Output of a DFT surrogate

Compound & Space group & Theory & Hole mass [m_e] \\
\hline
Rh5KS8 & C2/m, No. 12 & ML-r2SCAN & 1.7 \\